MgSiAs2 (I-42d) / ML-r²SCAN shifted to the HSE06 gap / optical absorption edge at 1 μm⁻¹ (direct transitions only) 2.56 eV
Sr4Ca3WO12 (#123) / ML-r²SCAN+U shifted to the HSE06 gap / birefringence at a wavelength of 589 nm 0.043
PbZrSiO5 (#15) / ML-r2SCAN / m*_DOS,h 2.35 m_e
GaAs/Si heterojunction on Ge(110) / ML-HSE06 with spin–orbit coupling / predicted band gap of Si 0.88 eV
TiReRu (#189) / ML-r2SCAN / electron spin polarisation at ε_F 17 %
EuPt2GaGe (P4/nmm) / ML-r2SCAN / interband contribution to ε_2 at 2 eV 12.1
CuAuS3 (#148) / ML-r²SCAN+rVV10 / vib. free energy (100 K) 32.1 meV per atom
YCo2Si3Ir4Pt (C2/m) / ML-r2SCAN / solar absorptivity of the opaque material 45.4 %
Sc8AlIn3Co2Sn2 (Im-3m) / ML-r2SCAN / interband contribution to ε_2 at 3 eV 16.1
Ac3ZrFeRh5 (#123) / ML-r2SCAN / reflectance at 450 nm 49.5 %
InP0.4375As0.5625/GaAs heterojunction on InP(001) / ML-HSE06 with spin–orbit coupling / predicted band gap of GaAs 0.65 eV
Cu5Ag3TeF13 (#31) / ML-r2SCAN / interband contribution to ε_2 at 1.5 eV 0.80